crystal & space group & method & result \\
\hline
Zn2IF3 & C2221 & ML-DFT-HSE06 & high-frequency dielectric constant 2.96 \\
KAgF$_{4}$ & I4/mcm, No. 140 & ML-DFT-HSE06 & high-frequency dielectric constant 2.28 \\
Ag$_{2}$BGaTe$_{2}$Se$_{2}$ & C2, No. 5 & ML-r2SCAN and r2SCAN+rVV10 & high-frequency dielectric constant 8.9 \\
NH4FeBP2O8(OH) & P21/c & ML-r2SCAN+U and HSE06 & high-frequency dielectric constant 2.69 \\
BaCaNF & R3m, No. 160 & ML-DFT-HSE06 & high-frequency dielectric constant 4.27 \\
Na$_{6}$Ti$_{3}$Mo$_{2}$WO$_{18}$ & P2$_{1}$, No. 4 & ML-r2SCANh & high-frequency dielectric constant 4.35 \\
Na$_{2}$Y$_{2}$PaS$_{6}$ & C2/m, No. 12 & ML-r2SCAN+rVV10 and HSE06 & high-frequency dielectric constant 4.62 \\
As$_{2}$S$_{3}$ & C2/m, No. 12 & ML-DFT-r2SCAN & r2SCAN electronic dielectric constant 11.8 \\
Hf$_{3}$TiZn$_{6}$Ge$_{3}$O$_{20}$ & Pn$\bar{3}$m, No. 224 & ML-DFT-HSE06 & high-frequency dielectric constant 3.92 \\
HgZn$_{3}$(CN$_{2}$)$_{4}$ & I$\bar{4}$2m, No. 121 & ML-HSEsol & high-frequency dielectric constant 3.61 \\
Zr$_{2}$Pd$_{2}$InSb & I$\bar{4}$2d, No. 122 & ML-DFT-r2SCAN & high-frequency dielectric constant 19.8 \\
ThZr$_{2}$O$_{6}$ & Pbcn, No. 60 & ML-DFT-HSE06 & high-frequency dielectric constant 4.28 \\
Mn$_{2}$GeO$_{5}$ & P$\bar{1}$, No. 2 & ML-DFT-HSE06 & high-frequency dielectric constant 4.43 \\
Na$_{21}$Fe$_{8}$CuF$_{47}$ & Fmm2, No. 42 & ML-DFT-HSE06 & high-frequency dielectric constant 2.04 \\
SrCa2Ni15O18 & P321 & ML-DFT-r2SCAN & high-frequency dielectric constant 5.49 \\
LiMg$_{2}$AlGaF$_{11}$ & C2/c, No. 15 & ML-DFT-r2SCAN & r2SCAN electronic dielectric constant 1.98 \\
NiBi$_{2}$S$_{4}$ & P$\bar{3}$m1, No. 164 & ML-r2SCAN+rVV10 and PBEsol+U & high-frequency dielectric constant 14.1 \\
AlGeTe & P1, No. 1 & ML-DFT-HSE06 & high-frequency dielectric constant 9.1 \\
Ra$_{2}$P$_{2}$O$_{7}$ & P$\bar{1}$, No. 2 & ML-DFT-r2SCAN & r2SCAN electronic dielectric constant 2.78 \\
CsRbNa$_{2}$H$_{8}$N$_{4}$ & Ibam, No. 72 & ML-DFT-r2SCAN & high-frequency dielectric constant 2.60 \\
Yb2Sn2O7 & Fd-3m & ML-r2SCAN and HSE06 & high-frequency dielectric constant 3.85 \\
HoNb$_{2}$Bi$_{3}$F$_{18}$ & I4/mcm, No. 140 & ML-DFT-HSE06 & high-frequency dielectric constant 2.80 \\
Ba$_{5}$Sc$_{4}$O$_{10}$F$_{2}$ & P$\bar{1}$, No. 2 & ML-DFT-r2SCAN & high-frequency dielectric constant 3.84 \\
KHgBr$_{3}$ & Pnma, No. 62 & ML-DFT-HSE06 & high-frequency dielectric constant 3.60 \\